{"formula": "Rb₃Mo₁₀O₃₀", "sg": "C2/m", "xc": "ML-hybrid DFT (HSE06)", "estimated bandgap [eV]": 0.0}
{"formula": "W3Te2S4", "sg": "P6/mmm", "xc": "ML-hybrid DFT (HSE06)", "estimated bandgap [eV]": 0.6}
{"formula": "Sr14H28Bi4O20", "sg": "P-1", "xc": "ML-hybrid DFT (HSE06)", "estimated bandgap [eV]": 2.3}
{"formula": "Tl₂CuF₄", "sg": "Cmcm", "xc": "ML-hybrid DFT (HSE06)", "estimated bandgap [eV]": 3.4}